Q: What does ML-r2SCAN+rVV10 give for amorphous tellurium niobium hafnium oxide (Te$_{0.69}$Nb$_{0.22}$Hf$_{0.09}$O$_{2.11}$) (remark: a learned potential made the glass)?
A: The Young's modulus is 56 GPa.

Task: estimate the ML-r2SCAN with HSE06 band edges result for the O$_{i}$ defect in CoO$_3$Y (space group Cc) (in the growth that favours it most) (remark: further charges may be stable).
Answer: formation energy with Fermi level in mid gap 2.3 eV